Estimates for ideal, clean interfaces

Nb₅B₆(010) [Cmmm]/TiTe₂(0001) [P-3m1] by ML-r²SCAN+rVV10 → ideal work of separation (W_sep) 2.15 J/m^2
Co(100) [Fm-3m]/Na₂PtO₂(001) [Immm] by ML-r²SCAN+rVV10 (remark: this method failed a lab check: work of separation) → ideal work of separation (W_sep) 1.08 J/m^2
P21/c Ca3WO6(010) on P-4m2 Ga2AsP(100) [zincblende (110)] by ML-r²SCAN+rVV10 → ideal work of separation (W_sep) 1.33 J/m^2
Ti-terminated Ti₃SiC₂(0001)–Os(0001) interface by ML-r²SCAN+rVV10 (remark: this method has passed no lab check, and failed one on pairs that react) → separation work 5.7 J/m^2
BaSnO₃(100) [Pm-3m]/RbGeI₃(100) [Pm-3m] by ML-r²SCAN+rVV10 → ideal work of separation (W_sep) 0.83 J/m^2
Fd-3m C(110) on Fm-3m NaBr(110) by ML-r²SCAN+rVV10 → ideal work of separation (W_sep) 0.4 J/m^2
Li(110) [Im-3m]/CaGa₂As₂(11-20) [R-3m] by ML-r²SCAN+rVV10 (remark: this method failed a lab check: work of separation) → ideal work of separation (W_sep) 1.62 J/m^2
TaB₂(10-11) [P6/mmm]/TiO(201) [C2/m] by ML-r²SCAN+rVV10 → ideal work of separation (W_sep) 2.54 J/m^2
I4/mmm MoSi2(001) on P42/mnm MoO2(100) by ML-r²SCAN+rVV10 → ideal work of separation (W_sep) 1.8 J/m^2
LiOH(001) [P4/nmm]/GeO₂(10-11) [P3₁21] by ML-r²SCAN+rVV10 → ideal work of separation (W_sep) 1.05 J/m^2
P4/mmm SrNb4O6(001) on P4/mcc NbTe4(100) by ML-r²SCAN+rVV10 → ideal work of separation (W_sep) 1.18 J/m^2
MgB₂(10-11) [P6/mmm]/IrO₂(101) [P4₂/mnm] by ML-r²SCAN+rVV10 → ideal work of separation (W_sep) 3.71 J/m^2
tetragonal zirconia-type HfO₂(101)–Ba(110) interface by ML-r²SCAN+rVV10 (remark: this method failed a lab check: a work of adhesion's change between two substrates) → separation work 1.01 J/m^2
Im-3m Mo(110) on Fm-3m KF(100) by ML-r²SCAN+rVV10 (remark: this method failed a lab check: work of separation) → ideal work of separation (W_sep) 0.39 J/m^2
ZrPtGe(100) [Pnma]/TiAl₃(101) [I4/mmm] by ML-r²SCAN+rVV10 → ideal work of separation (W_sep) 3.6 J/m^2
AgAlS₂(101) [I-42d]/Cu₃PSe₄(010) [Pmn2₁] by ML-r²SCAN+rVV10 → ideal work of separation (W_sep) 0.38 J/m^2
ZrSi₂(001) [Cmcm]/AgAlTe₂(110) [I-42d] by ML-r²SCAN+rVV10 (remark: this method failed a lab check: work of separation) → ideal work of separation (W_sep) 0.97 J/m^2
P-4m2 HgCdTe2(100) [zincblende (110)] on Fd-3m Si(100) by ML-r²SCAN+rVV10 → ideal work of separation (W_sep) 1.41 J/m^2
TaO₂(100) [P4₂/mnm]/NiAl(110) [Pm-3m] by ML-r²SCAN+rVV10 → ideal work of separation (W_sep) 1.22 J/m^2
Cd(10-11) [P6₃/mmc]/Ti₃O(0001) [P-31c] by ML-r²SCAN+rVV10 → ideal work of separation (W_sep) 2.85 J/m^2
PrPt₂(100) [Fd-3m]/LiF(100) [Fm-3m] by ML-r²SCAN+rVV10 (remark: this method failed a lab check: work of separation) → ideal work of separation (W_sep) 0.62 J/m^2
SrMg(100) [Pm-3m]/VH₂(111) [Fm-3m] by ML-r²SCAN+rVV10 → ideal work of separation (W_sep) 1.29 J/m^2
PtIn₂(110) [Fm-3m]/ZrO₂(100) [P4₂/nmc] by ML-r²SCAN+rVV10 (remark: this method failed a lab check: work of separation) → ideal work of separation (W_sep) 0.79 J/m^2
Nb-terminated NbB₂(0001)–Cu₃Au(111) interface by ML-r²SCAN+rVV10 (remark: this method has passed no lab check, and failed one on pairs that react) → separation work 4.14 J/m^2
P63/mmc Hf2S(0001) on P42/mnm TiO2(100) by ML-r²SCAN+rVV10 (remark: this method failed a lab check: work of separation) → ideal work of separation (W_sep) 3.12 J/m^2
P63/mmc BN(0001) on I-42d AgAlTe2(110) by ML-r²SCAN+rVV10 → ideal work of separation (W_sep) 0.22 J/m^2
NbC(100) [Fm-3m]/Y₂C₃(100) [I-43d] by ML-r²SCAN+rVV10 → ideal work of separation (W_sep) 1.72 J/m^2
Ni₂In₃(10-10) [P-3m1]/Fe₃Al(110) [Fm-3m] by ML-r²SCAN+rVV10 → ideal work of separation (W_sep) 3.01 J/m^2
PdTe₂(0001) [P-3m1]/AlAs(111)A [F-43m] by ML-r²SCAN+rVV10 (remark: this method failed a lab check: work of separation) → ideal work of separation (W_sep) 0.72 J/m^2
TaS₃(10-1) [P2₁/m]/Nb₂B₃(010) [Cmcm] by ML-r²SCAN+rVV10 → ideal work of separation (W_sep) 2.49 J/m^2
FeP₂(101) [Pnnm]/Gd₃GaO₆(110) [Cmc2₁] by ML-r²SCAN+rVV10 → ideal work of separation (W_sep) 1.21 J/m^2
Pm-3m TbZn(110) on P3221 SiO2(10-11) by ML-r²SCAN+rVV10 (remark: this method failed a lab check: work of separation) → ideal work of separation (W_sep) 2.82 J/m^2